| Crystal | Theory | Remark | Mean bond length [Å] |
|---|---|---|---|
| amorphous HfO2-SiO2-Y2O3 (34 mol% SiO2 and 6.4 mol% Y2O3, balance HfO2) | ML-r2SCAN+rVV10 | a learned potential made the glass | 2.023 |